Machine-learning estimates, not calculations

At the ML-HSE06 level, the F_As substitutional defect next to one Cu atom in place of a host Ga atom in zinc-blende GaAs (remark: shallow levels aren't counted) shows a E(0/-2) − E_VBM of 1.32 eV.

According to estimated HSE06, a nearest-neighbor pair of a Mn atom at an interstitial site and Na in place of one Zn atom in zinc-blende ZnS (remark: shallow levels aren't counted) has a transition level above valence band (+1/0) of 1.52 eV.

According to ML-predicted HSE06, Ca on Si's site next to a vacancy of Si in 4H-SiC (remark: shallow levels aren't counted) has a ε(-2/-3) above the valence band maximum of 2.65 eV.

According to ML-estimated HSE06, the S_C-Cu_i pair in diamond (remark: shallow levels aren't counted) has a thermodynamic +1/0 level above the valence band of 3.61 eV.

According to estimated HSE06, a nearest-neighbor pair of a Na_Ga substitution and a Ge atom occupying a Ga site in wurtzite GaN (remark: shallow levels aren't counted) has a position of the 0/-1 level above the VBM of 0.76 eV.

According to ML-HSE06, a complex of Si at an O site and an extra, interstitial H atom in corundum (Al2O3) (remark: shallow levels aren't counted) has a thermodynamic charge transition level (0/-1) from the valence band of 3.92 eV.

According to ML-estimated HSE06, a La_Si substitution next to Nb substituting for Si in beta-Si3N4 in P63/m (remark: shallow levels aren't counted) has a +2/+1 level, VBM-referenced of 0.19 eV.

At the estimated HSE06 level, the Hf_Zr-Ni_i complex in monoclinic ZrO2 (remark: shallow levels aren't counted) shows a transition level above valence band (+1/0) of 3.19 eV.

According to ML-HSE06, Si at a site normally held by S in the first coordination shell of P substituting for S in bulk 2H-MoS2 (remark: shallow levels aren't counted) has a location of ε(-1/-2) above the valence band edge of 1.35 eV.

At the ML-predicted HSE06 level, a nearest-neighbor pair of Sb in place of one Hf atom and La replacing a Si atom in hafnon, HfSiO4 (remark: shallow levels aren't counted) shows a E(+3/+2) − E_VBM of 0.01 eV.

According to surrogate HSE06, an interstitial vanadium atom neighboring an arsenic atom occupying an oxygen lattice site in monoclinic HfO2 in P21/c (remark: shallow levels aren't counted) has a transition level above valence band (+8/+6) of 1.17 eV.

According to ML-HSE06, the nearest-neighbour configuration of Ge on the Al sublattice and the Co interstitial in wurtzite AlN (remark: shallow levels aren't counted) has a (+1/0) level measured from the valence band maximum of 3.79 eV.